Properties predicted by machine learning for known or invented materials (not simulated directly):

When Cu2ScAlTe4 (space group I-4) is calculated with ML-r2SCAN+rVV10 shifted to the HSE06 gap, the RI at 589 nm (polarization ⊥ c) is 3.4.
When Ca3SiAl (space group Cmcm, orthorhombic) is calculated with ML-DFT-r2SCAN, the CIELAB lightness L* is 76.
We ran ML-r2SCAN+rVV10 on P21/m Ir4Si5(100) on C2/c LuNbO4(110) and found that its interface dipole (ID) is 2.4 eV.
We ran ML-DFT-r2SCAN on Fr2CdZn3F12 (space group R-3m, rhombohedral) and found that its F_vib including zero-point energy at 50 K is 37 meV atom⁻¹.
We ran ML-DFT-r2SCAN on LuOs3B2 (space group P6/mmm, hexagonal) and found that its CIELAB lightness L* is 76.
We ran ML-r2SCAN+rVV10 on RbGaAl2I8 (space group R-3, rhombohedral) and found that its energy separation between the two highest valence bands is 0.40 eV.
When Li3Bi2(BO3)3 (space group P2_1/c, monoclinic) is calculated with ML-DFT-r2SCAN, the modulus of elasticity in tension is 85 GPa.
We ran ML-DFT-r2SCAN on La2RhPtIn4 (space group Amm2) and found that its interband contribution to ε2 at 1.5 eV is 22.
We ran ML-DFT-r2SCAN on Mn2Cu3Rh (space group Cmmm, orthorhombic) and found that its optical absorption per unit volume of a small spherical particle in water between 400 and 700 nm is 13 μm²/μm³.
When AgAu5Sb6 (space group C2/m, monoclinic) is calculated with ML-DFT-r2SCAN, the transverse contraction ratio is 0.39.
When MgMoO4 (space group Cmmm) is calculated with ML-r2SCAN+U, the Debye temperature is 637 K.
When C12F10N10Zn (space group P-1) is calculated with ML-r2SCAN+rVV10, the E_CB2 − E_CB1 is 0.1 eV.